Values estimated by a neural network for real and hypothetical materials

Compound, Space group, System, Functional, Remark, Result
"a-Co–Nb–P (61 at.% Co, 19 at.% Nb and 20 at.% P)", -, -, ML-r2SCAN, a learned potential made the glass, formation energy E_f -0.25 eV atom⁻¹
AlO3Y(101), Pnma, -, ML-r2SCAN, -, IP 6.27 eV
non-crystalline HfSiTiOx (Hf:Si:Ti = 40:39:21), -, -, ML-r2SCAN+rVV10, a learned potential made the glass, Young's modulus E 99 GPa
P63/mmc Li3As(10-10) on Pnma GeS(100), -, -, ML-r2SCAN+rVV10 with HSE06 band edges, -, Ev(Li3As) - Ev(GeS) 0.52 eV
Ga2MgN4Si, Pmn21, temperature: 300, ML-r2SCAN+rVV10, -, "κL (avg., isotopically pure, 300 K, r2SCAN-BTE) 89 W/m-K"
non-crystalline Al0.43La0.41Ti0.16Ox, -, -, ML-r2SCAN+rVV10, a learned potential made the glass, formation energy E_f -3.50 eV atom⁻¹
HgxZn1−xSe (x = 0.375)/In0.125Al0.875As0.5625Sb0.4375 heterojunction (substrate: InAs(001)), -, -, ML-HSE06 with spin–orbit coupling, this method failed a lab check, Ev(Hg0.375Zn0.625Se) - Ev(In0.125Al0.875As0.5625Sb0.4375) -0.44 eV
Al0.5Ga0.5As0.5625P0.4375/MgS1−xSex (x = 0.125) heterojunction (substrate: GaAs(001)), -, -, ML-HSE06 with spin–orbit coupling, this method failed a lab check, Ev(Al0.5Ga0.5As0.5625P0.4375) - Ev(MgS0.875Se0.125) 2.11 eV
rhombohedral SrSn2As2(0001)/SiO2(101) [I-42d] Schottky contact, -, -, ML-r2SCAN+rVV10 with HSE06 band edges, this method failed a lab check, Schottky barrier height for electrons 2.74 eV
In3AlSb2As2, C2, -, ML-HSE06, -, estimated VBM–CBM gap 0.76 eV
monoclinic HfZrO4(001) [ferroelectric hafnia (100)] on kesterite Cu2ZnSnS4(001), -, -, ML-r2SCAN+rVV10 with HSE06 band edges, -, Ev(HfZrO4) - Ev(Cu2ZnSnS4) -3.32 eV
Pb2Mn2MgO9, P-1, -, ML-r2SCAN+U and HSE06, -, εs 18.2